Estimates, from a fitted model

For each compound: ML-estimated electron work function [eV]; ML-estimated bulk modulus [GPa]; ML-estimated Debye temperature [K]; ML-estimated thermal conductivity [W/m·K]
FeSe0.886Te0.077: 4.97 35.7 210 3.1
NiRb2: 1.93 9.1 105 11
NiBe2Se3: 5.30 73 319 4.8
CoCu5: 4.69 147 352 100
Sc2S2Se [R-3m]: 4.83 60 344 4.7
Zr2BiAuSe6: 5.35 43.0 181 0.9
Ca8Ga3: 2.77 28.0 263 5.8
MnCuSeF: 5.01 71 249 2.0
Yb3Ge5: 3.65 71 255 9
Ca0.14Sr0.86B6: 3.03 163 805 22
La0.07Sr0.93B6: 3.00 163 801 21
Cs2SeI6: 5.05 12.3 103 0.42
Rb0.04K0.96: 2.27 3.31 86.9 71
MnAgO2: 5.30 120 319 3.7
La0.25CuSb0.75S2: 4.83 53 269 0.79
SnPb0.7Cu0.3Se2: 4.83 39.0 175 0.47
OIn: 4.55 93 274 21
SnMnS2: 4.40 42.4 255 1.2
TiH5CN2O3: 5.17 25.9 386 1.6
Si0.7Sn0.3: 4.80 76 394 25
GdAl3PdC4: 3.70 152 487 10
Li0.97Yb0.03 [Fm-3m]: 2.82 12.4 284 58
Ga6S: 4.53 57 278 6.9
Li0.9Mn0.1: 2.90 16.3 303 27